# A fitted model's guesses for known or invented materials

Task: estimate the ML-DFT (r2SCAN) result for BaSn(SeO₄)₂ (space group C2/c).
Answer: hole mass 4.2 m₀

Q: What does ML-r²SCAN+rVV10 give for Ge₁₀H₂₂N₂O₄Zn (space group R3m)?
A: The hole mass is 3.05 m₀.

Q: What does ML-DFT (r2SCAN) give for LaBi₂O₄F (space group P4/mmm)?
A: The hole mass is 1.32 m₀.

Q: What does ML-DFT (r2SCAN) give for K2BeB2O5 (space group C2/c)?
A: The hole mass is 7.4 m₀.

Q: What does ML-DFT (r2SCAN) give for Na₆ZrSn₃F₂₀ (space group Cm)?
A: The hole mass is 8.0 m₀.

Task: estimate the ML-DFT (r2SCAN) result for KTl₂GeBr (space group P2₁3).
Answer: hole mass 0.48 m₀

Task: estimate the ML-DFT (r2SCAN) result for Cs₂Rb₂ZnNiF₁₀ (space group P1̄).
Answer: hole mass 9.9 m₀

Task: estimate the ML-DFT (r2SCAN) result for SrTa₂V₂O₁₁ (space group R3̄m).
Answer: hole mass 2.36 m₀

Q: What does ML-r²SCAN+U give for LiMnCaO₄ (space group Cmcm)?
A: The hole mass is 3.7 m₀.

Q: What does ML-DFT (r2SCAN) give for Fr2NaBeGaF8 (space group P63/m)?
A: The hole mass is 24.0 m₀.

Task: estimate the ML-r²SCAN+rVV10 result for Ba₂SnS₄ (space group P2₁/m).
Answer: hole mass 0.91 m₀

Q: What does ML-DFT (r2SCAN) give for EuBi₂TaO₇ (space group Cmcm)?
A: The hole mass is 2.68 m₀.

Q: What does ML-r²SCAN+rVV10 give for RbCaLaCl₆ (space group P3̄1c)?
A: The hole mass is 10.2 m₀.

Task: estimate the ML-r²SCAN+rVV10 result for C10H9Br4N3Pt (space group P21/m).
Answer: hole mass 3.7 m₀

Q: What does ML-DFT (r2SCAN) give for Ba₂Sn₂Bi₄Te₅Se₅ (space group I2₁3)?
A: The hole mass is 0.78 m₀.

Q: What does ML-DFT (r2SCAN) give for NbO₂I (space group Pnma)?
A: The hole mass is 1.13 m₀.